# Approximate values from a learned model (not simulated directly)

Ra$_3$YFe$_2$O$_9$ in P3m1 / ML-r²SCAN+U shifted to the HSE06 gap / long-wavelength refractive-index anisotropy 0.150
Ni$_3$(OH)$_2$F$_4$ in Pnnm / ML-r²SCAN shifted to the HSE06 gap / long-wavelength refractive-index anisotropy 0.0224
Fr$_2$SrAs$_6$Se in I4$_1$md / ML-r²SCAN shifted to the HSE06 gap+SOC / long-wavelength refractive-index anisotropy 0.152
C$_{15}$H$_{10}$FN$_3$O$_5$ in P-1 / ML-r²SCAN+rVV10 shifted to the HSE06 gap / long-wavelength refractive-index anisotropy 0.52
BaGeN$_2$ in Cmce / ML-r²SCAN shifted to the HSE06 gap / long-wavelength refractive-index anisotropy 0.058
LaN$_2$ in P2$_1$/c / ML-r²SCAN shifted to the HSE06 gap / long-wavelength refractive-index anisotropy 0.62
Ra2MgAs2 in I4/mmm / ML-r²SCAN+rVV10 shifted to the HSE06 gap / long-wavelength refractive-index anisotropy 0.115
SrMgCu(PO$_4$)$_2$ in Cc / ML-r²SCAN shifted to the HSE06 gap / long-wavelength refractive-index anisotropy 0.050
Ba$_4$Ca$_2$Hf$_3$Th$_2$MnO$_{18}$ in Pmma / ML-r²SCAN+U shifted to the HSE06 gap / long-wavelength refractive-index anisotropy 0.031
CoTiLi$_4$O$_{12}$ in C2 / ML-r²SCAN+U shifted to the HSE06 gap / long-wavelength refractive-index anisotropy 0.215
Tl$_3$As$_3$C$_4$O$_2$ in Aem2 / ML-r²SCAN shifted to the HSE06 gap+SOC / long-wavelength refractive-index anisotropy 0.245
La2Mg36O39 in P-4m2 / ML-r²SCAN+U shifted to the HSE06 gap / long-wavelength refractive-index anisotropy 0.0053
C$_{11}$H$_{19}$N$_4$O$_4$As in P-1 / ML-r²SCAN+rVV10 shifted to the HSE06 gap / long-wavelength refractive-index anisotropy 0.200
Na12MgCdF16 in Cmc21 / ML-r²SCAN shifted to the HSE06 gap / long-wavelength refractive-index anisotropy 0.0023
Cd(AsF$_6$)F in Imma / ML-r²SCAN shifted to the HSE06 gap / long-wavelength refractive-index anisotropy 0.0202
Sc$_2$TaNbS$_8$ in Imm2 / ML-r²SCAN+rVV10 shifted to the HSE06 gap / long-wavelength refractive-index anisotropy 0.47